According to ML-r²SCAN, BaSc5 (space group Cm) has a ρ0λ product of 36.2 ×10⁻¹⁶ Ω m².